Estimated by a model fitted to DFT

{"compound": "CsHgF₃(110) (Pm3̄m)/InGaP₂(100) (P4̄m2) [zincblende (110)]", "method": "surrogate r²SCAN+rVV10", "work of separation per unit area [J m⁻²]": 1.33}
{"compound": "NdOBr(001) (P4/nmm)/ZnAl₂O₄(100) (Fd3̄m)", "method": "surrogate r²SCAN+rVV10", "work of separation per unit area [J m⁻²]": 1.13}
{"compound": "Pm-3m LiTl(111) on Im-3m Ta(111)", "method": "surrogate r²SCAN+rVV10", "work of separation per unit area [J m⁻²]": 3.07}
{"compound": "CoAl₂O₄(110) (Fd3̄m)/CuGaSe₂(110) (I4̄2d)", "method": "surrogate r²SCAN+rVV10", "work of separation per unit area [J m⁻²]": 1.13}
{"compound": "P63/mcm Nb5N6(10-12) on Pnnm FeAs2(010)", "method": "surrogate r²SCAN+rVV10", "remark": "this method failed a lab check: work of separation", "work of separation per unit area [J m⁻²]": 1.85}
{"compound": "P(010) (Cmce)/SiC₂N₄(110) (Pn3̄m)", "method": "surrogate r²SCAN+rVV10", "work of separation per unit area [J m⁻²]": 0.15}
{"compound": "Ca₄Bi₂O(001) (I4/mmm)/LiI(100) (Fm3̄m)", "method": "surrogate r²SCAN+rVV10", "work of separation per unit area [J m⁻²]": 0.31}
{"compound": "AlGaAs₂(001) (P4̄m2) [zincblende (100)]/BN(100) (F4̄3m)", "method": "surrogate r²SCAN+rVV10", "work of separation per unit area [J m⁻²]": 1.34}
{"compound": "P-6m2 LiPd(10-11) on P63/mmc Hf(10-11)", "method": "surrogate r²SCAN+rVV10", "work of separation per unit area [J m⁻²]": 3.06}
{"compound": "LaYO₃(100) (Pnma)/BiSe₂(100) (C2/m)", "method": "surrogate r²SCAN+rVV10", "work of separation per unit area [J m⁻²]": 1.03}
{"compound": "ScGe(010) (Cmcm)/Ni₃B(010) (Pnma)", "method": "surrogate r²SCAN+rVV10", "work of separation per unit area [J m⁻²]": 3.49}
{"compound": "P63/mmc Tl(0001) on P63/mmc AuSn(10-11)", "method": "surrogate r²SCAN+rVV10", "work of separation per unit area [J m⁻²]": 1.23}
{"compound": "TiAl(101) on BaWO4(101) (scheelite structure)", "method": "surrogate r²SCAN+rVV10", "remark": "this method failed a lab check: a work of adhesion's change between two substrates", "interface separation energy [J m⁻²]": 0.66}
{"compound": "I4/mcm Mo5Si3(100) on P-6m2 InSe(0001)", "method": "surrogate r²SCAN+rVV10", "remark": "this method failed a lab check: work of separation", "work of separation per unit area [J m⁻²]": 1.62}
{"compound": "Pm-3m HfIr3(110) on P42/mnm MgF2(101)", "method": "surrogate r²SCAN+rVV10", "remark": "this method failed a lab check: work of separation", "work of separation per unit area [J m⁻²]": 1.06}
{"compound": "I41/amd WB(001) on P4/nmm PrOI(001)", "method": "surrogate r²SCAN+rVV10", "remark": "this method failed a lab check: work of separation", "work of separation per unit area [J m⁻²]": 0.27}
{"compound": "Im-3m Mo(110) on R-3m NaScO2(10-14)", "method": "surrogate r²SCAN+rVV10", "remark": "this method failed a lab check: work of separation", "work of separation per unit area [J m⁻²]": 0.9}
{"compound": "Al₂O₃(100) (C2/m)/Cu₂ZnSnSe₄(100) (I4̄)", "method": "surrogate r²SCAN+rVV10", "work of separation per unit area [J m⁻²]": 0.2}
{"compound": "ZrC(100) (Fm3̄m)/Ir(100) (Fm3̄m)", "method": "surrogate r²SCAN+rVV10", "work of separation per unit area [J m⁻²]": 3.99}
{"compound": "SrMg(111) (Pm3̄m)/MgAu(100) (Pm3̄m)", "method": "surrogate r²SCAN+rVV10", "work of separation per unit area [J m⁻²]": 2.33}
{"compound": "LaZn(110) (Pm3̄m)/Ti₆O(101̄0) (P3̄1c)", "method": "surrogate r²SCAN+rVV10", "work of separation per unit area [J m⁻²]": 2.6}
{"compound": "Ti₃B₄(001) (Immm)/NiSi(011) (Pnma)", "method": "surrogate r²SCAN+rVV10", "work of separation per unit area [J m⁻²]": 3.54}
{"compound": "I4/mcm Ir3Si(001) on R-3m LiPb(11-20)", "method": "surrogate r²SCAN+rVV10", "work of separation per unit area [J m⁻²]": 2.82}
{"compound": "Te₃SeO₈(001) (P1̄)/KO(110) (Cmce)", "method": "surrogate r²SCAN+rVV10", "work of separation per unit area [J m⁻²]": 0.52}
{"compound": "CsAuCl₃(112) (I4/mmm)/ScTaO₄(110) (P2/c)", "method": "surrogate r²SCAN+rVV10", "work of separation per unit area [J m⁻²]": 0.33}
{"compound": "Nb₃Ge(100) (Pm3̄n)/Na(100) (Im3̄m)", "method": "surrogate r²SCAN+rVV10", "work of separation per unit area [J m⁻²]": 1.28}
{"compound": "Sm(0001) (P6₃/mmc)/Ti₈C₅(011̄2) (R3̄m)", "method": "surrogate r²SCAN+rVV10", "work of separation per unit area [J m⁻²]": 2.57}
{"compound": "Ag(100) (Fm3̄m)/CuInSe₂(101) (I4̄2d)", "method": "surrogate r²SCAN+rVV10", "remark": "this method failed a lab check: work of separation", "work of separation per unit area [J m⁻²]": 1.09}
{"compound": "Cu₂ZnSnS₄(001) (I4̄)/CaHBr(001) (P4/nmm)", "method": "surrogate r²SCAN+rVV10", "work of separation per unit area [J m⁻²]": 0.38}
{"compound": "MgAu(110) (Pm3̄m)/MoP(101̄0) (P6̄m2)", "method": "surrogate r²SCAN+rVV10", "work of separation per unit area [J m⁻²]": 2.08}
{"compound": "TaN(100) (Fm3̄m)/NaRhO₂(0001) (R3̄m)", "method": "surrogate r²SCAN+rVV10", "remark": "this method failed a lab check: work of separation", "work of separation per unit area [J m⁻²]": 0.48}
{"compound": "TlBr(110) (Pm3̄m)/WS₂(0001) (P6₃/mmc)", "method": "surrogate r²SCAN+rVV10", "work of separation per unit area [J m⁻²]": 0.33}